Estimated by a model fitted to DFT

## α-Al2O3, defect pair of a W-for-Al substitution and a Fe-for-Al substitution
ML-HSE06 results
pairing energy (energy released on pairing) for (Fe_Al-W_Al)′′ formed from Fe_Al′ + W_Al′: 0.35 eV

## zircon-type HfSiO4, defect pair of a Ti-for-Hf substitution and a Mg-for-Si substitution
estimated HSE06 results
pairing energy (energy released on pairing) for (Mg_Si-Ti_Hf)′′′ formed from Mg_Si′′ + Ti_Hf′: -0.51 eV

## wurtzite GaN in P63mc, Cl on N's site next to interstitial H
ML-estimated HSE06 results
pairing energy (energy released on pairing) for (Cl_N-H_i)^{•••} formed from Cl_N^{••} + H_i^{•}: -0.79 eV

## GaAs, defect pair of Fe in an interstitial position and a Fe-for-Ga substitution
ML-HSE06 results
pairing energy (energy released on pairing) for neutral pair from neutral constituents: 1 eV